This document contains no calculations or measurements, only machine-learned estimates of what each named method would give. Some random noise has been added.

ML-estimated r²SCAN | TaN-terminated tungsten carbide-structured TaN(10-11) covered first with an amount of B equivalent to 0.83 ML and then with Bi(0001) (remark: not checked against measurements) | work of separation | 0.86 J/m^2
For reference, the ML-estimated r²SCAN work of separation after relaxation for an interface holding Cl at an areal density of 6.7 nm^-2 between Ir(111) and tetragonal zirconia-structured HfO2(101) (remark: not checked against measurements) is 0.0 J/m^2.
In this work, the relaxed separation work (lower of the values for leaving the impurity on the film or on the substrate) for Cu(111) in contact with Ti-terminated Ti5Si3(10-11) across an interface containing 3.3 atoms of Zr per square nanometre (remark: not checked against measurements) at the ML-estimated r²SCAN level is 2.94 J/m^2.
The ML-estimated r²SCAN number for the impurity-modified work of separation of the Mg(0001)/YSi(010) boundary decorated with 13.2 atoms of C per square nanometre (remark: not checked against measurements) is 1.15 J/m^2.
For a system consisting of the Pb(111)/B-terminated ZrB2(0001) interface after the addition of B at 1/4 monolayer coverage (remark: not checked against measurements), the ML-estimated r²SCAN work of separation is 0.93 J/m^2.
Based on ML-estimated r²SCAN, the relaxed separation work for a film of La(111) on Ti2N(101) with 3/4 ML of F at the interface (remark: not checked against measurements) is estimated at 1.6 J/m^2.
